Estimates, from a fitted model

For each compound: ML-estimated lattice component of the thermal conductivity [W/(m K)]; ML-estimated thermal conductivity [W/(cm K)]; ML-estimated formation enthalpy [eV per atom]; ML-estimated hardness [GPa]
BrMgNi2Sb2 = 2.5 0.147 -0.52 3.7
Tm0.05Ho0.95Sb = 5.8 0.120 -1.24 3.1
Mg2.25Cd0.75Bi2 (P-3m1) = 0.9 0.0119 -0.26 0.8
CrMgNi2Sb2 (F-43m) = 3.1 0.073 -0.31 5.3
Ba0.9016Eu0.0184Fe4Sb12.04 (barium europium iron antimonide) = 1.9 0.0195 -0.21 4.4
SrBe2Sb2 = 7.3 0.067 -0.46 4.1
FeCoSb = 6.4 0.182 -0.09 5.1
intermetallic VGaOs2 = 10 0.195 -0.31 9